Estimated by a model fitted to DFT

α-quartz germanium dioxide (P3_121, No. 152), W diffusing interstitially, 3+ charge state by ML-estimated HSE => migration barrier 1.32 eV
β-gallium oxide (C2/m, No. 12), W diffusing interstitially, 3+ charge state by ML-predicted r²SCAN => migration barrier 1.59 eV
WC-type tantalum nitride (P-6m2, No. 187), vacancy-mediated C diffusion on the Ta sublattice by ML-predicted r²SCAN => migration barrier 3.87 eV
BAs (F-43m), La migration by the interstitial mechanism, zinc-blende, charge +3 by surrogate r²SCAN => migration barrier 2.72 eV
ZrSiO4 (I41/amd), Ca migration by the interstitial mechanism, zircon-type, charge +2 by surrogate HSE => migration barrier 0.3 eV
GaP (F-43m), F migration by the interstitial mechanism, zinc-blende, charge +1 by ML-r²SCAN => migration barrier 1.45 eV
Cu (Fm-3m), Cl migration by the vacancy mechanism, fcc, on Cu's site, paired with a vacancy of Cu by ML-estimated r²SCAN => migration barrier 0.79 eV
anatase titanium dioxide (I4_1/amd, No. 141), Mn diffusing interstitially, 1+ charge state by ML-r²SCAN => migration barrier 0.92 eV
rhombohedral lanthanum aluminate (R-3c, No. 167), Au diffusing interstitially, 1- charge state by ML-predicted HSE => migration barrier 1.31 eV
corundum alumina (R-3c, No. 167), vacancy-mediated Te diffusion on the O sublattice, neutral charge state by ML-predicted r²SCAN => migration barrier 5.14 eV
rhombohedral yttrium oxyfluoride (R-3m, No. 166), N diffusing interstitially, 1- charge state by estimated r²SCAN => migration barrier 1.4 eV
bixbyite indium oxide (Ia-3, No. 206), Al diffusing interstitially, 1+ charge state by ML-estimated r²SCAN => migration barrier 1.48 eV
Mo (Im-3m), P migration by the vacancy mechanism, bcc, on Mo's site, paired with a vacancy of Mo by ML-estimated r²SCAN => migration barrier 1.46 eV
La2O3 (P-3m1), vanadium migration by the interstitial mechanism, hexagonal, charge +3 by ML-HSE => migration barrier 1.52 eV
4H-silicon carbide (P6_3mc, No. 186), vacancy-mediated Sn diffusion on the Si sublattice, 1+ charge state by ML-predicted r²SCAN => migration barrier 6.35 eV
YF3 (Pnma), As migration by the interstitial mechanism, orthorhombic, charge +1 by ML-HSE => migration barrier 0.99 eV